Calculated results with some random noise added

When migration of the Mn interstitial in rutile GeO2 (q = +1, unpaired electrons: 4) is calculated with approximate r2SCAN (remark: At the lowest form or the saddle a carrier is only weakly bound, and spreads over much of the supercell), the migration barrier (along [0 0 1]) is 1.31 eV.
When migration of the Sb interstitial in β-Ga2O3 (q = +3) is calculated with approximate r2SCAN, the migration barrier (along [0 1 0]) is 0.56 eV.
We ran approximate r2SCAN on migration of the Cr interstitial in hexagonal BN (q = 0) (remark: At the highest saddle the closed shell isn't the lowest electronic state; If the spin changes on the way, to 4 unpaired electrons, the barrier in r2SCAN could be as low as 0.35 eV; If the spin changes on the way, to 4 unpaired electrons, the barrier in HSE06 could be as low as 0.19 eV; If the spin changes on the way, to 2 unpaired electrons, the barrier in r2SCAN in the smaller cell could be as low as 1.31 eV) and found that its migration barrier (within the (0 0 1) plane) is 2.29 eV.
When migration of the Hf interstitial in bixbyite Sc2O3 (q = +2, unpaired electrons: 2) is calculated with approximate r2SCAN, the migration barrier (in all three dimensions) is 1.91 eV.